These calculated values have been blurred a little, so none is exact

Crystal, Case, Method, Complex binding energy for total charge 0 [eV]
silicon, As on Si's site next to Pt on Si's site, approximate HSE06, 0.89